The numbers that follow are not calculations or measurements: all are machine-learned estimates of what the specified method would give. Some random noise has been added.

Entry for a complex of an interstitial Cu atom and vanadium on the Sn sublattice at nearest-neighbour separation in rutile SnO2 (remark: all defects neutral): ML-HSE06 pairwise binding energy = 0.95 eV.
The ML-HSE06 number for the attachment energy (one extra neutral interstitial joining a neutral cluster, positive if bound) of a dopant-vacancy complex of composition B4V in germanium with the O interstitial attached is about 3.30 eV.
Property: defect-defect binding energy; system: one Na atom in an interstitial position next to substitutional Ba on the Al site in Al2O3 (R-3c) (remark: all defects neutral); ML-HSE06 value: about 7.04 eV.
Entry for SiGe, ordered as zinc blende (the real alloy is random) containing a single W atom replacing Ge and the Cr_i defect as nearest neighbours: ML-HSE06 binding energy (cost of moving the two defects far apart, all species neutral) = 1.9 eV.
The ML-HSE06 result for the defect-defect binding energy of a complex of one Ag atom in an interstitial position and substitutional H on the As site at nearest-neighbour separation in zinc-blende GaAs (remark: all defects neutral) is 2.3 eV.
Our ML-r2SCAN estimate of the film-substrate work of separation (including relaxation, with the impurity remaining on the surface where it is more stable) for the interface between Pb(111) and Ta-ended 211 MAX-type Ta2AlC(0001) containing 8.2 atoms/nm² of S (remark: not checked against measurements) is about 0.1 J/m².
For interstitial Ti attached to a monovacancy with one Zn substituted in its first shell in Si (Fd-3m), we find the ML-HSE06 incremental binding energy (separate cluster and interstitial minus the combined complex, all neutral) to be 2.8 eV.
The ML-r2SCAN functional places the interface segregation energy (lowest-energy interface site minus semiconductor bulk site) for interstitial vanadium placed at the Er5Si3-on-Ge(001) interface (remark: an idealized interface) at about -2.1 eV.
Question: For a defect pair in La2O3 (P-3m1) with a single Zr interstitial next to the B interstitial, what is the pair binding energy (energy of the isolated neutral defects minus that of the neutral pair) in ML-HSE06? Answer: about 1.4 eV.
For an interstitial Nb atom adjacent to an interstitial Hf atom in germanium (remark: all defects neutral), the pairwise binding energy at the ML-HSE06 level of theory is 1.7 eV.
The ML-r2SCAN result for the relaxed work of separation (cost per unit area of detaching the film, with the impurity on the more favourable face) of a film of Pt(111) on Pt-ended delafossite-type PtCoO2(0001) with S at an areal density of 12.5 nm^-2 at the interface (remark: not checked against measurements) is 1.0 J/m2.
Estimated relaxed film-substrate work of separation for a layer of Au(111) on a substrate of Ti-ended TiB2(0001) (aluminium diboride structure) with Zr at 14.4 atoms per nm² sandwiched between them (remark: this method has passed no lab check, and failed one on pairs that react) (ML-r2SCAN+rVV10): 4.7 J/m2.
Note that the ML-r2SCAN separation energy per unit area (after relaxation, impurity kept on the side that minimizes the energy) for an overlayer of Nb(110) on Zr-ended orthorhombic perovskite-type CaZrO3(010) with 1.0e15 atoms/cm² of S at the buried interface (remark: not checked against measurements) is 0.34 J/m2.
Modelling the nearest-neighbour pair of an extra O atom between lattice sites and N substituting for Ge in SiGe (F-43m) with ML-HSE06, one finds that the pair stabilization energy (energy saved by combining two neutral defects into a neutral complex) is about 2.24 eV.
Our ML-HSE06 estimate of the defect-defect binding energy for substitutional Cu on the Ge site adjacent to As at a site normally held by Ge in germanium (remark: all defects neutral) is 1.3 eV.
